| Compound | Symmetry | Method | Result |
|---|---|---|---|
| (0001)-oriented Al₂CoFe₄ surface | R3̄m | ML-DFT (r2SCAN) | DFT-r2SCAN NH₂ adsorption energy -0.75 eV |
| Sn₂Zr | Fddd | ML-DFT (r2SCAN) | bulk resistivity at room temperature 15.3 uOhm cm |